Read every value below as a machine-learned estimate of what the stated method would give, not as a calculation or measurement. Some random noise has been added.

For the Pd interstitial at the buried interface of PtSn2-covered Si(001) (remark: an idealized interface), we find the ML-estimated r2SCAN best-site segregation energy to be -1.4 eV.
ML-estimated r2SCAN segregation energy (final minus initial energy as the dopant leaves the semiconductor interior for the best interface site) for Pd on Si(110) with an interstitial Pd atom at the interface (remark: an idealized interface): -2.0 eV.
Checked the ML-estimated r2SCAN dopant segregation energy (best interface site relative to the semiconductor interior, negative if the interface is preferred) for B on the Si sublattice where V3Sn meets Si(110) (remark: an idealized interface) and got about -1.4 eV.
[ML-estimated r2SCAN] The interface segregation energy for the V3Ir/Ge(001) heterointerface hosting interstitial Al (remark: an idealized interface) is -3.1 eV.
Within ML-estimated r2SCAN, the segregation energy (dopant energy at the best interface site minus that inside the semiconductor) for Be occupying one Si site at the boundary between Si(110) and a film of NiP (remark: an idealized interface) comes to -1.92 eV.
Note on substitutional Ge on the Si site in the interfacial region of Sc (hcp)/Si(001) (remark: an idealized interface): segregation energy (best interface site versus semiconductor bulk, negative values favour pile-up) with ML-estimated r2SCAN is -0.3 eV.
In the case of the Mo interstitial placed at the Lu (hcp)-on-Si(111) interface (remark: an idealized interface), the interfacial segregation energy from ML-estimated r2SCAN is about -3.4 eV.
For the N_i defect at the interface of Pt2Sn3 on Si(001) (remark: an idealized interface), ML-estimated r2SCAN gives the segregation energy per dopant atom as -2.2 eV.
This section concerns one Mn atom in an interstitial position at the junction of VN and Si(110) (remark: an idealized interface), whose interface segregation energy (referenced to the dopant inside the semiconductor, negative if the best interface site attracts it) in ML-estimated r2SCAN is -1.16 eV.
According to ML-estimated r2SCAN, the best-site segregation energy for a single Au interstitial at the plane of contact between Ag and Ge(110) (remark: an idealized interface) equals -1.94 eV.
Using ML-estimated r2SCAN, we find that the interfacial segregation energy (energy at the preferred interface site, taking the semiconductor interior as zero) for V3Ir on Si(001) with interstitial vanadium at the interface (remark: an idealized interface) is -2.7 eV.
Method: ML-estimated r2SCAN; property: segregation energy per atom (most stable interface position minus a position inside the semiconductor); structure: a single Ti interstitial at the buried interface of amorphous B0.9Hf0.1O1.55-covered Si(001) (remark: an idealized interface; a learned potential made the glass); value: about -0.6 eV.
With exchange and correlation described by ML-estimated r2SCAN, the interface segregation energy for C at a site normally held by Si where BaSi meets Si(001) (remark: an idealized interface) is -0.3 eV.
The interface segregation energy (lowest-energy interface site minus semiconductor bulk site) for an extra Mo atom between lattice sites at the SiGe(001) face beneath a layer of Hf (remark: an idealized interface), according to ML-estimated r2SCAN, is -3.8 eV.
Within ML-estimated r2SCAN, the interface segregation energy (referenced to the dopant inside the semiconductor, negative if the best interface site attracts it) for one B atom in place of a host Si atom at the Si(110) face beneath a layer of TaRh3 (remark: an idealized interface) comes to -0.8 eV.
The entry for the PdSn/Si(111) interface with Sb at a site normally held by Si (remark: an idealized interface) records the ML-estimated r2SCAN dopant segregation energy (best interface site relative to the semiconductor interior, negative if the interface is preferred) as -0.9 eV.
